| Formula | Symmetry | System | Method | Remark | Result |
|---|---|---|---|---|---|
| tetragonal ZrH2(101) on top of cubic Ar(100) | - | - | ML-r2SCAN+rVV10 with HSE06 band edges | this method failed a lab check | n-type SBH 3.05 eV |
| amorphous Mg47B28In16Al9 oxide | - | - | ML-r2SCAN+rVV10 | a learned potential made the glass | energy of formation from the elements -2.65 eV atom⁻¹ |
| Ti9In3C2 | P-3m1 | (0001)-oriented surface | ML-r²SCAN | - | WF 4.37 eV |
| amorphous AlSeS (atomic ratio Al:Se:S = 36:52:12) | - | - | ML-r2SCAN+rVV10 | a learned potential made the glass | density 3.59 g/cm3 |